| Compound | Space group | Case | Method | Remark | IP [eV] |
|---|---|---|---|---|---|
| NaGdO2 | I41/amd | (101) surface, from the bulk band edges | ML-DFT-r2SCAN | - | 4.76 |
| tetragonal BaAg2SnS4(210) surface | P4/mmm | from the bulk band edges | ML-DFT-HSE06 | - | 5.00 |
| monoclinic Mg2Ti3O8(100) surface | C2/m | from the bulk band edges | ML-DFT-HSE06 | - | 6.80 |
| orthorhombic Ca3Sc(CO3)F7(221) surface | Cmcm | from the bulk band edges | ML-DFT-HSE06 | - | 8.25 |
| orthorhombic Fr2RbF3(101) surface | Immm | from the bulk band edges | ML-DFT-HSE06 | - | 6.07 |
| tetragonal AgInSi2As4(121) surface | I-4 | from the bulk band edges | ML-DFT-r2SCAN | - | 5.05 |
| monoclinic CsSi8H(10-1) surface | P2/m | from the bulk band edges | ML-DFT-r2SCAN | - | 4.09 |
| monoclinic Mg2Si2As3P(100) surface | C2 | from the bulk band edges | ML-DFT-r2SCAN | - | 5.64 |
| hexagonal La3AgSiS7(10-10) surface | P63 | from the bulk band edges | ML-DFT-r2SCAN | - | 5.58 |
| orthorhombic Mg4Se3S(010) surface | Pmn21 | from the bulk band edges | ML-DFT-HSE06 | - | 7.00 |
| KAlBr4 | Pnma | (011) surface, from the bulk band edges | ML-r2SCAN+rVV10 | - | 7.23 |
| monoclinic C13H13NOS(001) surface | Pc | from the bulk band edges | ML-r2SCAN+rVV10 | - | 5.27 |
| monoclinic Zr8WMo15O64(310) surface | Cm | from the bulk band edges | ML-DFT-HSE06 | - | 9.34 |
| tetragonal BeSiN2(101) surface | I-42d | from the bulk band edges | ML-DFT-r2SCAN | - | 7.48 |
| orthorhombic Gd2Te3(011) surface | Pnma | from the bulk band edges | ML-r2SCAN+rVV10 | - | 5.11 |
| hexagonal LaCuO2(10-10) surface | P63/mmc | from the bulk band edges | ML-DFT-r2SCAN | - | 4.76 |
| orthorhombic BaAu2GeN4(001) surface | C2221 | from the bulk band edges | ML-DFT-r2SCAN | - | 2.83 |
| hexagonal Mg2Mo3Se8(10-10) surface | P63mc | from the bulk band edges | ML-DFT-HSE06 | - | 5.65 |
| triclinic SrNi2(AsO4)2(11-1) surface | P-1 | from the bulk band edges | ML-r2SCAN+U | - | 7.34 |
| orthorhombic Cu5ZnPt2O8(111) surface | Cmmm | from the bulk band edges | ML-r2SCAN+U | - | 5.33 |
| B4H13N4 | I23 | (100) surface, from the bulk band edges | ML-DFT-r2SCAN | - | 6.51 |
| monoclinic Y2Zr2O7(010) surface | C2/m | from the bulk band edges | ML-DFT-HSE06 | - | 6.60 |
| orthorhombic SmTiO2N(100) surface | Pmn21 | from the bulk band edges | ML-r2SCAN+U | 4f levels left out | 5.56 |
| orthorhombic Cu2In2O5(100) surface | Pna21 | from the bulk band edges | ML-DFT-HSE06 | - | 6.70 |